trigonal Th(HPO3)2 (#164) by ML-r2SCAN+rVV10 => hole mass 2.31 m0
hexagonal CsK4CuAs2 (#194) by ML-r2SCAN+rVV10 => hole mass 3.4 m0
C14H22Cl2CaO4S4 (P-1) by ML-r2SCAN+rVV10 => hole mass 12.1 m0
AuInSiTe4 (P222) by ML-r2SCAN+rVV10 => hole mass 0.54 m0